Estimated by a model fitted to DFT

Crystal & Case & Method & Remark & (0/−1) defect level above the top of the valence band [eV] \\
\hline
aluminum nitride & Fe$_\text{Al}$–C$_\text{N}$ & ML-estimated HSE06 hybrid DFT & shallow levels aren't counted & 2.21 \\